Estimates from a network trained on simulations

Calculations on K2CaCl4 [Fd-3m] with ML-r2SCAN+rVV10 yield a formation energy of -2.46 eV per atom. With ML-HSE, we obtain for Ra12Cu2AgAs3S9 [P-1] a formation energy of -1.63 eV per atom. With ML-r²SCAN, we obtain for Rh2TaCo2 [Fmmm, orthorhombic] a formation energy of -0.23 eV per atom. With ML-r²SCAN, we obtain for Cu5RhZn4 [P4/mmm] a formation energy of -0.13 eV per atom. With ML-r²SCAN, we obtain for LaMn7Fe21Pt [Immm, orthorhombic] a formation energy of 0.05 eV per atom. Calculations on Nb4N3 [I4/mmm, tetragonal] with ML-r²SCAN yield a formation energy of -1.13 eV per atom. With ML-r²SCAN, we obtain for beryllium difluoride [I-42d, tetragonal] a formation energy of -3.46 eV per atom. With ML-GGA-PBEsol, we obtain for FeCo20Ge2C6 [Fm-3m, cubic] a formation energy of -0.04 eV per atom. With ML-r2SCAN+rVV10, we obtain for Y7BBr12 [R-3, rhombohedral] a formation energy of -1.82 eV per atom. With ML-r²SCAN, we obtain for Sc16OsMg15N48 [P1, triclinic] a formation energy of -0.98 eV per atom. Calculations on Ca10TiAl10Bi2Sb2Pt2 [P4mm] with ML-r²SCAN yield a formation energy of -0.74 eV per atom. With ML-r²SCAN, we obtain for KSbTeO6 [Imma, orthorhombic] a formation energy of -1.51 eV per atom.